| Compound | Space group | Theory | Remark | Result |
|---|---|---|---|---|
| Al0.6Ta0.4O1.63P0.18 on 1L-MoTe2 | - | ML-r2SCAN with hybrid band edges | a learned potential made the glass; this method failed a lab check | electron barrier 1.1 eV |
| Hf3Cr3Ge2 | No. 225 | ML-DFT-PBEsol | - | resistivity at 300 K 128 μΩ cm |
| Mg7ZnGe4Pt8 | No. 194 | ML-DFT-r2SCAN | - | shear modulus 48 GPa |
| BaCeAsP | No. 160 | ML-r2SCAN+rVV10 | - | mean electron mass 24 electron masses |